Machine-learning estimates for real and hypothetical materials (not first-principles results).

Task: estimate the ML-HSE06 hybrid DFT result for O₆Si₂V (#15).
Answer: ε_∞ 3.41

Task: estimate the ML-r2SCAN meta-GGA result for yttrium aluminum tungsten oxide (YAlWO₆) (#163).
Answer: ε_∞ 4.26

Q: What does ML-HSE06 hybrid DFT give for bismuth niobium oxide (BiNbO₄) (#20)?
A: The ε_∞ is 4.93.

Q: What does ML-HSE06 hybrid DFT give for Cs₃I₄NO₃Zn (#62)?
A: The ε_∞ is 2.82.

Q: What does ML-r2SCAN meta-GGA give for barium palladium oxide (Ba₃₅PdO₃₆) (#38)?
A: The ε_∞ is 3.93.

Q: What does ML-r2SCAN and r2SCAN+rVV10 give for Cd14TiSe16 (I-4)?
A: The ε_∞ is 6.67.

Q: What does ML-r2SCAN meta-GGA give for cesium silver sulfide (Cs₃AgS₂) (#174)?
A: The r2SCAN high-frequency relative permittivity is 3.58.

Task: estimate the ML-HSE06 hybrid DFT result for FeO₈P₂Sb (#12).
Answer: ε_∞ 3.55

Q: What does ML-r2SCAN meta-GGA give for B₆Mg₄O₁₂S (#217)?
A: The ε_∞ is 2.87.

Q: What does ML-r2SCAN and r2SCAN+rVV10 give for HgBe2Se3 (P63/mcm)?
A: The ε_∞ is 7.23.

Task: estimate the ML-HSE06 hybrid DFT result for calcium cerium nitride (CaCe₄N₆) (#12).
Answer: ε_∞ 8.5

Q: What does ML-r2SCAN and HSE06 give for Sr3CuPtO6 (C2/c)?
A: The ε_∞ is 4.18.

Task: estimate the ML-HSE06 hybrid DFT result for Sr10As2Se7 (P-1).
Answer: ε_∞ 5.25

Task: estimate the ML-HSE06 hybrid DFT result for Ca(HSO3)2·4H2O (C2/c).
Answer: ε_∞ 2.28

Task: estimate the ML-HSE06 hybrid DFT result for Na₃Ni₂SbSe₆ (#12).
Answer: ε_∞ 8.7

Q: What does ML-r2SCAN and HSE06 give for hafnium vanadium oxide (HfVO₅) (#162)?
A: The ε_∞ is 3.86.